Estimates, from a fitted model

# ML-estimated melting point [K]; ML-estimated highest phonon frequency [THz]; ML-estimated Young's modulus [GPa]; ML-estimated modulus of compression [GPa]
MnAlGaTe4: 1131 9.1 44 32
orthorhombic CaCdSnS4 (Ama2, No. 40): 1208 11 50 42
Ni2Pt: 1733 7.9 220 220
CsDy2PbBr9: 886 5.8 18 14
Sb2Pt3S2: 1142 10 44 90
orthorhombic strontium bromide iodide (SrIBr) (Pnma, No. 62): 938 4.5 29 26
HfBi13: 582 3.6 37 38
Na9Ni2H13: 705 39 41 23
F3H12NO6Se4V23: 1545 33 180 140
Yb3Mn2Sn9: 1004 5.8 80 56
ReIr2: 2887 5.4 578 360
cobalt(II) telluride (CoTe): 1293 7.1 110 80
cubic MgHo2O4 (Fd-3m, No. 227): 2451 19 180 140
CdGa2GeS6: 1203 13 56 42
BiSbIr2: 1619 6.4 160 160
orthorhombic selenium tetrafluoride (SeF4) (P212121, No. 19): 254 22 18 11